These calculated values have been blurred a little, so none is exact.

We report the approximate HSE06 with spin–orbit coupling segregation energy from the bulk for In substituting for Si in atomic layer 2 of the interface between amorphous Hf0.50Si0.50 and Si (site 4, coordinated by 1 Hf and 4 Si, sample 4) as -1.96 eV.
The entry for sample 2 of the junction between Si0.5Ge0.5 and amorphous Ti0.33(Si,Ge)0.67 with Se in place of Ge (atomic layer 1, site 3, first coordination shell: 1 Ti, 2 Ge, 1 Si) records the approximate HSE06 with spin–orbit coupling segregation energy from the bulk as -1.80 eV.
Property: segregation energy from the bulk; system: an amorphous Ni0.50Ge0.50 contact on Ge (sample 3) with S in place of the Ge atom at site 2 in the film (adjacent to 2 Ni and 3 Ge); approximate HSE06 with spin–orbit coupling value: -2.1 eV.
For Si-site Al at the junction of amorphous Ti0.50(Si,Ge)0.50 with Si0.5Ge0.5 (sample no. 3, layer 2, site no. 2, local environment: 2 Ge, 2 Si), the segregation energy from the bulk expected from approximate r²SCAN (Ansatz, unrelaxed) is about -0.3 eV.
The approximate HSE06 with spin–orbit coupling result for the segregation energy from the bulk of Si-site Sn at the junction of amorphous Ti0.33(Si,Ge)0.67 with Si0.5Ge0.5 (sample no. 4, layer 4, site no. 1, local environment: 1 Ge, 3 Si) is about 0.05 eV.
Going by approximate r²SCAN (VASP, relaxed), the segregation energy from the bulk for Se for Si in the film (site 20, with 6 Ti and 1 Si as neighbours) at a contact of amorphous Ti0.50(Si,Ge)0.50 on Si0.5Ge0.5, wide sample 9 should be about -2.2 eV.
For the amorphous Ti0.62(Si,Ge)0.38 contact to Si0.5Ge0.5 with Ge replaced by As at film site 4 (neighbouring atoms 4 Ti, 1 Ge and 2 Si, sample 1), the segregation energy from the bulk at the approximate r²SCAN (VASP, unrelaxed) level of theory is about -1.0 eV.
Method: approximate r²SCAN (VASP, relaxed); property: segregation energy from the bulk; structure: As_Si at the a-Ti0.50Si0.50/Si contact (plane 4, site 1, 4 Si neighbours, wide sample 6); value: -0.7 eV.
Based on approximate HSE06 (Ansatz, unrelaxed), the segregation energy from the bulk for B for Si in plane 2 (site 2, with 4 Si as neighbours) at a contact of amorphous Ti0.50Si0.50 on Si, sample 10 is estimated at about -0.49 eV.
For an amorphous Ti0.50Si0.50 contact on Si (sample 4) with C in place of the Si atom at site 1 in the film (adjacent to 1 Ti and 3 Si), the segregation energy from the bulk at the approximate HSE06 with spin–orbit coupling level of theory is -0.91 eV.
For the segregation energy from the bulk for P_Si in the film at the a-Ti0.50(Si,Ge)0.50/Si0.5Ge0.5 interface (sample 11, site 1, coordination: 2 Ge, 2 Si), the approximate HSE06 (Ansatz, unrelaxed) value is -1.0 eV.
